Machine-learning estimates, not calculations

Within ML-estimated HSE, the fluorine–tungsten complex (F_i–W_Mo) in 2H-molybdenum disulphide in P6_3/mmc is found to have an E_b (positive if bound) for neutral pair from neutral constituents of -0.1 eV.
The gallium–fluorine complex (Ga_B–F_N) in h-boron nitride in P6_3/mmc was studied in ML-HSE (remark: shallow levels aren't counted), where its (2+/+) CTL above the VBM equals 1.7 eV.
Within estimated HSE, As on N's site next to interstitial H in wurtzite AlN in P63mc is found to have an E_b (positive if bound) for E_F at midgap of 0.55 eV.
Zr migration by the interstitial mechanism in LaAlO3 in R-3c (rhombohedral, charge +4) was studied in surrogate r²SCAN, where its migration barrier equals 2.76 eV.